cubic Li2CuAg8Pt7 (No. 225) by ML-r2SCAN => average sound velocity 2.07 km/s
cubic TiFeIrAl (No. 216) by ML-r2SCAN => ε_ionic 19.1